In₂GeS₄ (space group Pnma, #62), B-on-Ge substitution by ML-HSE06 (remark: further charges may be stable) => (0/−) level relative to the valence band maximum 1.02 eV
AcHSe (space group P63/mmc), Se vacancy by ML-HSE06 (remark: further charges may be stable) => (0/−) level relative to the valence band maximum 3.29 eV
Y₂Sc₄C₃S₃ (space group C2/c, #15), C monovacancy by ML-HSE06 (remark: further charges may be stable) => (0/−) level relative to the valence band maximum 0.88 eV
barium tungsten oxide-II, N-on-O substitution by ML-HSE06 (remark: further charges may be stable) => (0/−) level relative to the valence band maximum 2.18 eV
silver gallium disulfide (AgGaS₂) (space group I4̄2d, #122), Ag monovacancy by ML-HSE06 (remark: further charges may be stable) => (0/−) level relative to the valence band maximum 0.08 eV
Mg₂NbN₃ (space group Cmme, #67), Nb self-interstitial by ML-HSE06 (remark: further charges may be stable) => (0/−) level relative to the valence band maximum 2.55 eV
K₃NbSe₄ (space group Pnma, #62), W-on-Nb substitution by ML-HSE06 (remark: further charges may be stable) => (0/−) level relative to the valence band maximum 2.47 eV
Cd₃Te₂Se (space group Cc, #9), Cd monovacancy by ML-HSE06 (remark: further charges may be stable) => (0/−) level relative to the valence band maximum 0.49 eV
antimony oxysulfide (Sb₂OS₂) (space group P1̄, #2), N-on-O substitution by ML-r²SCAN+rVV10 with HSE06 band edges (remark: further charges may be stable) => (0/−) level relative to the valence band maximum 0.40 eV
Ca₂MgMoO₆ (space group R3, #146), Mg self-interstitial by ML-HSE06 (remark: further charges may be stable) => (0/−) level relative to the valence band maximum 3.76 eV
MgAs4 (space group P41212), Si on As's site by ML-DD-RSH-CAM (remark: further charges may be stable) => (0/−) level relative to the valence band maximum 0.25 eV
Ta2FePdSn2 (space group I-42d), Al on Sn's site by ML-DD-RSH-CAM (remark: further charges may be stable) => (0/−) level relative to the valence band maximum 0.05 eV
NaTlGeTe₄ (space group I4̄, #82), Pb-on-Tl substitution by ML-HSE06 (remark: further charges may be stable) => (0/−) level relative to the valence band maximum 0.58 eV
MgBe₂S₃ (space group Cc, #9), Li-on-Mg substitution by ML-HSE06 (remark: further charges may be stable) => (0/−) level relative to the valence band maximum 0.59 eV
HgZnSe₂ (space group Pna2₁, #33), Li-on-Hg substitution by ML-r²SCAN+rVV10 with HSE06 band edges (remark: further charges may be stable) => (0/−) level relative to the valence band maximum 0.02 eV
BaSc₂O₄ (space group C2/m, #12), K-on-Ba substitution by ML-DD-RSH-CAM (remark: further charges may be stable) => (0/−) level relative to the valence band maximum 1.62 eV